The following values are all machine-learning estimates of the named functional's results, rather than calculations or measurements. Some random noise has been added.

Estimated interface segregation energy for interstitial Zn placed at the Sc5Sn3 (relaxed from COD 8104090)-on-Si(001) interface (remark: an idealized interface) (ML-predicted r2SCAN): about -2.1 eV.
For H occupying one O site and the Mn_In substitutional defect on neighbouring sites in crystalline InGaZnO4, with Ga and Zn ordered in rows, the pair dissociation energy (energy needed to split the neutral pair into isolated neutral defects) expected from ML-predicted HSE06 is 0.07 eV.
ML-predicted r2SCAN predicts the segregation energy (best interface site versus semiconductor bulk, negative values favour pile-up) for substitutional P on the Si site at the interface that Si(001) forms with Hf3Ge2 (remark: an idealized interface) to be -1.2 eV.
What does ML-predicted r2SCAN+rVV10 give for the work of adhesion (energy per area to part the interface into relaxed surfaces, leaving the impurity where the energy is lower) of an overlayer of Au(111) on YVO4(100) (zircon structure) with O at an areal density of 2.2 nm^-2 at the buried interface (remark: this method failed a lab check: a work of adhesion's change between two substrates)? 0.5 J/m².
